Machine-learning estimates for possibly hypothetical materials (not first-principles results):

We ran ML-r²SCAN with HSE06 band edges on TiCo2Ga on 4H-SiC(000-1) (remark: this method failed a lab check) and found that its E_c − E_F at the interface is 1.38 eV.
We ran ML-r²SCAN with HSE06 band edges on the TaPt3/AlGaAs2 (110) contact (remark: this method failed a lab check) and found that its E_c − E_F at the interface is 0.88 eV.